Estimated by a model fitted to DFT

Ge, F_Ge bound to a nearest-neighbour Ge vacancy [-1], diamond-cubic; estimated r2SCAN; migration barrier 1.42 eV
GaP [F-43m], C migration by the vacancy mechanism, zinc-blende, on P's site, paired with a vacancy of P, charge +2; surrogate r2SCAN; migration barrier 2.45 eV
4H-SiC, La on Si moving with a neighbouring V_Si, q = -1; ML-estimated r2SCAN; migration enthalpy 4.55 eV